1. Mg (10-11) [P6_3/mmc]/Ca3BiN (110) [Pm-3m] contact: ML-r²SCAN+rVV10 with HSE06 band edges (remark: this method failed a lab check) electron Schottky barrier 0.62 eV
2. SrRuO3 (101) [Pnma]/NbFeSb (100) [F-43m] contact: ML-r²SCAN+rVV10 with HSE06 band edges (remark: this method failed a lab check) electron Schottky barrier 0.62 eV
3. ErSb (100) [Fm-3m]/BaTiO3 (210) [P4mm] contact: ML-r²SCAN+rVV10 with HSE06 band edges (remark: this method failed a lab check; 4f levels left out) electron Schottky barrier 0.12 eV
4. Co (111) [Fm-3m]/AlSb (110) [F-43m] contact: ML-r²SCAN+rVV10 with HSE06 band edges (remark: this method failed a lab check) electron Schottky barrier 0.79 eV
5. IrO2 (110) [P4_2/mnm]/HfSiO4 (101) [I4_1/amd] contact: ML-r²SCAN+rVV10 with HSE06 band edges (remark: this method failed a lab check) electron Schottky barrier 4.93 eV
6. Ta (110) [Im-3m]/LaBO3 (100) [Pnma] contact: ML-r²SCAN+rVV10 with HSE06 band edges (remark: this method failed a lab check) electron Schottky barrier 2.10 eV
7. LaPb3 (100) [Pm-3m]/In2Ge2O7 (010) [C2/m] contact: ML-r²SCAN+rVV10 with HSE06 band edges (remark: this method failed a lab check) electron Schottky barrier -0.03 eV
8. ZrAl3 (001) [I4/mmm]/Ag2BaSnSe4 (010) [I222] contact: ML-r²SCAN+rVV10 with HSE06 band edges (remark: this method failed a lab check) electron Schottky barrier 0.70 eV
9. Co2FeSi (110) [Fm-3m]/NaN3 (11-20) [R-3m] contact: ML-r²SCAN+rVV10 with HSE06 band edges (remark: this method failed a lab check) electron Schottky barrier 2.38 eV
10. Cmcm TiSi2(010) on P4/nmm SrHBr(001): ML-r²SCAN+rVV10 with HSE06 band edges (remark: this method failed a lab check) electron Schottky barrier 1.03 eV
11. TiSi2 (010) [Cmcm]/Li2ZrF6 (20-21) [P-31m] contact: ML-r²SCAN+rVV10 with HSE06 band edges (remark: this method failed a lab check) electron Schottky barrier 1.20 eV
12. Ag (110) [Fm-3m]/AlN (11-20) [P6_3mc] contact: ML-r²SCAN+rVV10 with HSE06 band edges (remark: this method failed a lab check) electron Schottky barrier 2.80 eV
13. Nb (100) [Im-3m]/CsAu (110) [Pm-3m] contact: ML-r²SCAN+rVV10 with HSE06 band edges (remark: this method failed a lab check) electron Schottky barrier -0.04 eV
14. P63/mmc Ti3Al(10-10) on I4/mmm Ca4P2O(001): ML-r²SCAN+rVV10 with HSE06 band edges (remark: this method failed a lab check) electron Schottky barrier 0.17 eV
15. P-421c Pd4S(001) on Pnma YScO3(110): ML-r²SCAN+rVV10 with HSE06 band edges (remark: this method failed a lab check) electron Schottky barrier 3.59 eV
16. Cu (110) [Fm-3m]/LaOCl (001) [P4/nmm] contact: ML-r²SCAN+rVV10 with HSE06 band edges (remark: this method failed a lab check) electron Schottky barrier 1.41 eV
17. Cu3Sn (100) [Pmmn]/Sr3GaN3 (0001) [P6_3/m] contact: ML-r²SCAN+rVV10 with HSE06 band edges (remark: this method failed a lab check) electron Schottky barrier -0.32 eV
18. P-3m1 Sc2C(0001) on P21/c HfO2(10-1): ML-r²SCAN+rVV10 with HSE06 band edges (remark: this method failed a lab check) electron Schottky barrier 0.85 eV
19. Co (10-10) [P6_3/mmc]/GdTaO4 (001) [P2/c] contact, coincidence cell 2: ML-r²SCAN+rVV10 with HSE06 band edges (remark: this method failed a lab check; 4f levels left out) electron Schottky barrier 1.44 eV
20. TbTe (100) [Fm-3m]/Ca2AsI (0001) [R-3m] contact, coincidence cell 3: ML-r²SCAN+rVV10 with HSE06 band edges (remark: this method failed a lab check; 4f levels left out) electron Schottky barrier 0.48 eV
21. CoS2 (100) [Pa-3]/Ga2O3 (100) [C2/m] contact: ML-r²SCAN+rVV10 with HSE06 band edges (remark: this method failed a lab check) electron Schottky barrier 1.20 eV
22. Er (10-11) [P6_3/mmc]/InN (10-10) [P6_3mc] contact: ML-r²SCAN+rVV10 with HSE06 band edges (remark: this method failed a lab check; 4f levels left out) electron Schottky barrier -0.86 eV
23. TaN (10-11) [P-62m]/Bi2Te3 (0001) [R-3m] contact: ML-r²SCAN+rVV10 with HSE06 band edges (remark: this method failed a lab check) electron Schottky barrier -0.81 eV
24. Ni3P (100) [I-4]/LaP (100) [Fm-3m] contact: ML-r²SCAN+rVV10 with HSE06 band edges (remark: this method failed a lab check) electron Schottky barrier -0.30 eV